Compound  Symmetry  Case  Method  E_f [eV]
orthorhombic SrSO₄  Cmcm, #63  neutral Sr vacancy, μ_Sr at the Sr-rich limit  ML-r2SCAN  12.21
Tb9Cd3MoS9N7  C2/m  neutral N vacancy, N-rich  ML-r2SCAN  1.99